* Na2AgAuO4 (P-6m2, No. 187), (10-10) slab, from the bulk band edges: ML-HSE06 hybrid DFT ionization potential 5.9 eV